Machine-learning estimates, not calculations

orthorhombic SnS(100) deposited on rhombohedral YOF(0001); ML-estimated r2SCAN+rVV10; ideal work of separation (W_sep): 0.3 J m⁻²
NaCl-type ThSe(100) deposited on AlB2-type ThNi2(0001); ML-estimated r2SCAN+rVV10; ideal work of separation (W_sep): 2.6 J m⁻²
P4/mmm CoPt(101) on P4/mmm FePt(001); ML-estimated r2SCAN+rVV10; ideal work of separation (W_sep): 4.8 J m⁻²
α-B6O(01-12) deposited on cubic GaP(110); ML-estimated r2SCAN+rVV10; ideal work of separation (W_sep): 1.9 J m⁻²
Ti(0001) on Nb2C(01−12) (anti-CdI2 structure); ML-estimated r2SCAN+rVV10 (remark: this method has passed no lab check, and failed one on pairs that react); separation work: 4.1 J m⁻²
cubic FeRh(100) deposited on pyrochlore Bi2Ir2O7(100); ML-estimated r2SCAN+rVV10; ideal work of separation (W_sep): 4.2 J m⁻²
La(001)/BeO(11−20) (wurtzite structure) interface; ML-estimated r2SCAN+rVV10 (remark: this method failed a lab check: a work of adhesion's change between two substrates); separation work: 0.9 J m⁻²
hexagonal Ta3AlC2(0001) deposited on tetragonal CoPt(100); ML-estimated r2SCAN+rVV10; ideal work of separation (W_sep): 5.8 J m⁻²
tetragonal TaMoN(001) deposited on NaCl-type TbTe(100); ML-estimated r2SCAN+rVV10; ideal work of separation (W_sep): 1.2 J m⁻²
antifluorite Ir2P(100) deposited on orthorhombic ScGe(010); ML-estimated r2SCAN+rVV10; ideal work of separation (W_sep): 4.8 J m⁻²
rhombohedral LiRhO2(10-14) deposited on orthorhombic CaZrO3(010); ML-estimated r2SCAN+rVV10; ideal work of separation (W_sep): 2.2 J m⁻²
Cu3Au-type VIr3(100) deposited on kesterite-type Cu2ZnSnS4(100); ML-estimated r2SCAN+rVV10 (remark: this method failed a lab check: work of separation); ideal work of separation (W_sep): 3.2 J m⁻²
cubic Laves phase YNi2(110) deposited on MAX-phase Ti2GaN(0001); ML-estimated r2SCAN+rVV10; ideal work of separation (W_sep): 4.4 J m⁻²
P42/mnm TiO2(100) on Pnma Mg2SiO4(101); ML-estimated r2SCAN+rVV10; ideal work of separation (W_sep): 1.3 J m⁻²
body-centered cubic Na(100) deposited on cubic CsPbF3(100); ML-estimated r2SCAN+rVV10 (remark: this method failed a lab check: work of separation); ideal work of separation (W_sep): 0.5 J m⁻²
orthorhombic perovskite NaMgF3(101) deposited on orthorhombic CdP2(100); ML-estimated r2SCAN+rVV10; ideal work of separation (W_sep): 0.5 J m⁻²
orthorhombic Rb2P3(111) deposited on orthorhombic Cs2S3(110); ML-estimated r2SCAN+rVV10; ideal work of separation (W_sep): 0.3 J m⁻²
cubic Cu3Au(100) deposited on trigonal La2O3(01-11); ML-estimated r2SCAN+rVV10 (remark: this method failed a lab check: work of separation); ideal work of separation (W_sep): 1.1 J m⁻²
TiSi2(010) (Cmcm) deposited on orthorhombic Zr2Se(010); ML-estimated r2SCAN+rVV10; ideal work of separation (W_sep): 3.2 J m⁻²
rhombohedral RbHoSe2(0001) deposited on trigonal CaMg2Sb2(0001); ML-estimated r2SCAN+rVV10; ideal work of separation (W_sep): 0.2 J m⁻²
CuAu-type NbIr(110) deposited on cubic CaF2(110); ML-estimated r2SCAN+rVV10 (remark: this method failed a lab check: work of separation); ideal work of separation (W_sep): 1.3 J m⁻²
tetragonal CuAu(110) deposited on cubic C(110); ML-estimated r2SCAN+rVV10 (remark: this method failed a lab check: work of separation); ideal work of separation (W_sep): 2.7 J m⁻²
Chevrel-phase Mo3Te4(10-11) deposited on cubic Mo3Ge(110); ML-estimated r2SCAN+rVV10; ideal work of separation (W_sep): 2.6 J m⁻²
tetragonal NbTe4(100) deposited on MoSi2-type OsAl2(001); ML-estimated r2SCAN+rVV10 (remark: this method failed a lab check: work of separation); ideal work of separation (W_sep): 1.1 J m⁻²